# Neural-network predictions for known or invented materials (not calculations)

- β-Al0.75In0.25GaO3/β-Al0.75Ga1.25O3 on β-Al1.25In0.5Ga0.25O3(001): an ML model of a dielectric-dependent hybrid + spin-orbit coupling (remark: this method failed a lab check) electron barrier from the first layer into the second 0.18 eV
- LaScO3/BiGa0.75In0.25O3 heterostructure, (001) orientation, at the in-plane lattice constant of LSAT: an ML model of a dielectric-dependent hybrid + spin-orbit coupling (remark: this method failed a lab check) electron barrier from the first layer into the second -1.87 eV
- CaSnO3/AgTa0.25Nb0.75O3 heterostructure, (001) orientation, at the in-plane lattice constant of KNbO3: an ML model of a dielectric-dependent hybrid + spin-orbit coupling (remark: this method failed a lab check) electron barrier from the first layer into the second -0.97 eV
- CaZr0.25Sn0.75O3/KTa0.5Sb0.5O3 heterostructure, (001) orientation, at the in-plane lattice constant of AgTaO3: an ML model of a dielectric-dependent hybrid + spin-orbit coupling (remark: this method failed a lab check) electron barrier from the first layer into the second -0.42 eV